interface between ZrCu5 and InGaAs2(110) / ML-r²SCAN with HSE06 band edges (remark: this method failed a lab check) / electron barrier -0.2 eV
CuIn2AsS2 in I-4m2 / ML-DFT (r2SCAN) / shear modulus 26 GPa
In3Sn in Pmmn / ML-DFT (r2SCAN) / mean linear thermal expansion at 300 K 24 ppm/K
tungsten disulfide (WS2) in P63/mmc, Bi on the S site / ML-DFT (r2SCAN) (remark: further charges may be stable) / transition level above valence band (0/-1) 0.2 eV
Cu(001) deposited on FeB-structured TiB(210) / ML-r²SCAN+rVV10 (remark: this method failed a lab check) / work of separation 3.7 J/m²
BaYF5 in Immm, (010) surface, from the bulk band edges / ML-r²SCAN+U / ionization energy 8.8 eV
amorphous Co54B32Zr14 / ML-DFT (r2SCAN) (remark: a learned potential made the glass) / density 7.6 g/cm³
a-Zr0.61Bi0.32Ge0.07Ox / ML-r²SCAN+rVV10 (remark: a learned potential made the glass) / Young's modulus 93 GPa
I222 Ag2BaSnS4(001)/P42/mnm TiO2(101) heterojunction / ML-r²SCAN+rVV10 with HSE06 band edges / valence offset (film less substrate) 2.2 eV
a-Si0.49Ti0.37Al0.14Ox / ML-r²SCAN+rVV10 (remark: a learned potential made the glass) / formation energy -3.1 eV/atom
Nd2SnS4 in I-42d, (2 1 3) facet, from the bulk band edges / ML-r²SCAN+rVV10 (remark: 4f levels left out) / ionization energy 4.9 eV
Sc3RhO7 in Cmcm, Va_Sc migration, ion charge: 3, path: the easiest / ML-r²SCAN on a learned potential's paths / migration barrier 1.5 eV
KGa6PbCl17 in P-1 / ML-DFT (r2SCAN) / electronic permittivity by r2SCAN 2.9
amorphous Zn64Hf36 oxide / ML-r²SCAN+rVV10 (remark: a learned potential made the glass) / Young's modulus 109 GPa
ErGa2O6 in Cm / ML-r²SCAN+U / bulk modulus 123 GPa
In3GaO6 in C2/m / ML-hybrid DFT (HSE06) / electronic permittivity 3.9